Estimates for ideal, clean interfaces

Calculations on Pm-3m FeNi3(100) on P4/mmm CuAu(001) with ML-estimated r2SCAN+rVV10 yield an interfacial work of separation of 4 J/m^2. Calculations on Fm-3m Ir(110) on Fm-3m Co2FeAl(100) with ML-estimated r2SCAN+rVV10 yield an interfacial work of separation of 5.1 J/m^2. With ML-estimated r2SCAN+rVV10, we obtain for Pm-3m TmMg(100) on C2/c MgGeO3(110) (remark: this method failed a lab check: work of separation) an interfacial work of separation of 2.14 J/m^2. Calculations on the interface between Ag(111) and MgCO₃(10−14) with ML-estimated r2SCAN+rVV10 (remark: this method failed a lab check: a work of adhesion's change between two substrates) yield an interfacial work of separation of 0.47 J/m^2. With ML-estimated r2SCAN+rVV10, we obtain for Pm-3m Pd3Sn(110) on P21/c Pb2O3(100) (remark: this method failed a lab check: work of separation) an interfacial work of separation of 1.63 J/m^2. With ML-estimated r2SCAN+rVV10, we obtain for a Cmce Ba₅Sb₄(100)/F-43m YNiBi(100) stack an interfacial work of separation of 1.42 J/m^2. Calculations on the interface between Os(0001) and N-ended ε-TaN-structured TaN(11−21) with ML-estimated r2SCAN+rVV10 (remark: this method has passed no lab check, and failed one on pairs that react) yield an interfacial work of separation of 3.2 J/m^2. Calculations on a Fm-3m ScB₁₂(100)/Fd-3m YNi₂(100) stack with ML-estimated r2SCAN+rVV10 yield an interfacial work of separation of 4.42 J/m^2.